Estimates from a network trained on simulations for real and hypothetical materials (not first-principles results):

formula  symmetry  theory  reflectance (λ = 633 nm) [%]
Ba$_{3}$CaZn$_{4}$Ir$_{12}$  Fmm2, orthorhombic  ML-r2SCAN  61.4